Rough figures, taken from calculations and perturbed at random.

Within approximate r2SCAN meta-GGA, the migration barrier height along [0 1 0] for N migration by the interstitial mechanism in Al2O3 (C2/m, θ-phase, charge -1) comes to 0.59 eV.
With exchange and correlation described by approximate HSE06 hybrid DFT, the pair binding energy (energy released on pairing) for neutral defects for Sn on C's site next to a vacancy of C in C (Fd-3m) is about 9.9 eV.
The predicted (2+/+) charge transition level below the CBM for a complex of a N atom occupying an O lattice site and a Ti atom occupying a Mg lattice site in MgO (Fm-3m), using approximate HSE06 hybrid DFT, is about 6.4 eV.
Approximate HSE06 hybrid DFT | a complex of a C atom occupying a N lattice site and an Al vacancy in w-AlN (remark: C_N–v_Al(0) can rearrange into a lower defect; C_N–v_Al can rearrange into a lower defect; v_Al can rearrange into a lower defect) | pair binding energy (energy released on pairing) for neutral defects | about 2.30 eV
We report the approximate HSE06 + spin-orbit coupling valence band offset ΔEv (positive if lower in Si0.96875Sn0.03125) for Si0.5625Ge0.4375/Si0.96875Sn0.03125 on Si(001) as 0.25 eV.
The table lists the approximate r2SCAN meta-GGA migration barrier height along [1 0 1] for Mo migration by the interstitial mechanism in HfO2 (P21/c, monoclinic, charge +2, unpaired electrons: 2) as about 2.89 eV.
For Ga on Zn's site next to In on Zn's site in wurtzite ZnO (P63mc), we find the approximate HSE06 hybrid DFT pair binding energy (energy released on pairing) for neutral defects to be -0.26 eV.
